Neural-network predictions for possibly hypothetical materials.

AuNiIrGeSn [P4/nmm, #129] by ML-r2SCAN → formation energy -0.16 eV/atom
NaTaO3/Ba0.5Ca0.5SnO3 on SrTiO3(001) by an ML model of a dielectric-dependent hybrid + SOC (remark: this method failed a lab check) → hole barrier from the first layer into the second 0.29 eV